Surrogate-model predictions

cubic TiIr$_3$(110) on top of hexagonal Nb$_2$AlC(0001) by estimated r²SCAN+rVV10 → ideal work of separation 6.24 J/m^2
cubic Mg$_2$Sn(110) on top of monoclinic In$_2$Ge$_2$O$_7$(110) by estimated r²SCAN+rVV10 → ideal work of separation 1.77 J/m^2
Fm-3m Ir2P(111) on P4/mmm TaRu(110) by estimated r²SCAN+rVV10 → ideal work of separation 4.77 J/m^2
cubic TaN(100) on top of trigonal MgO$_2$H$_2$(0001) by estimated r²SCAN+rVV10 (remark: this method failed a lab check: work of separation) → ideal work of separation 0.51 J/m^2